{"formula": "rhombohedral lithium metatantalate", "sg": "R3c, rhombohedral", "case": "Li_i, Δμ at the growth limit of lowest defect ΔHf", "xc": "ML-r2SCAN with HSE06 band edges", "remark": "further charges may be stable", "formation energy with the Fermi level at midgap [eV]": -0.91}